Task: estimate the ML-DFT (PBEsol) result for Cu6ScZn6 in Immm.
Answer: K0 128 GPa

Q: What does ML-DFT (r2SCAN) give for ErCo3Si2 in P-421m?
A: The K0 is 172 GPa.

Q: What does ML-r²SCAN+rVV10 give for Ba3LiSn3 in P3m1?
A: The K0 is 29 GPa.

Task: estimate the ML-r²SCAN+rVV10 result for Ba2GeNi in R3m.
Answer: K0 18 GPa